Estimates for ideal, clean interfaces

formula; functional; remark; work of separation [J/m²]
cubic LaNi2(100) grown on fcc Cu(100); ML-r²SCAN+rVV10; -; 3.27
hexagonal Zr5Si3(10-11) grown on rhombohedral RbTbS2(10-14); ML-r²SCAN+rVV10; this method failed a lab check: work of separation; 1.49
hexagonal TiB2(10-11) grown on hexagonal VP(10-10); ML-r²SCAN+rVV10; -; 2.8
orthorhombic Pt3Ge2(100) grown on tetragonal Mo5Si3(110); ML-r²SCAN+rVV10; -; 4.11
tetragonal CuAu(101) grown on cubic RhSi(100); ML-r²SCAN+rVV10; -; 2.59
P6/mmm BaAg5(10-10) on R3c LiTaO3(11-20); ML-r²SCAN+rVV10; this method failed a lab check: work of separation; 1.13
Sr(111) on SrMoO4(112) (scheelite structure); ML-r²SCAN+rVV10; this method failed a lab check: a work of adhesion's change between two substrates; 0.91
P-6m2 WC(11-20) on I4/mmm ZrH2(101); ML-r²SCAN+rVV10; -; 3.55
hexagonal NbAu2(11-20) grown on orthorhombic NiGe(101); ML-r²SCAN+rVV10; -; 3.34
bcc Li(100) grown on cubic Cs2PtCl6(110); ML-r²SCAN+rVV10; this method failed a lab check: work of separation; 1.36
R-3m B(01-12) on Fm-3m YN(100); ML-r²SCAN+rVV10; -; 2.72
β-Ta2N(11-2-1) grown on tetragonal ZnF2(101); ML-r²SCAN+rVV10; this method failed a lab check: work of separation; 1.83
P63/mcm Hf5Ge3(10-10) on P63/mmc MoSe2(0001); ML-r²SCAN+rVV10; this method failed a lab check: work of separation; 1.51
orthorhombic Nb2C(100) grown on rhombohedral Ti8C5(01-15); ML-r²SCAN+rVV10; -; 4.09
tetragonal FePt(101) grown on hexagonal Pt2Si3(0001); ML-r²SCAN+rVV10; -; 3.02
rhombohedral NaLuS2(10-14) grown on tetragonal SrMoO4(001); ML-r²SCAN+rVV10; -; 0.91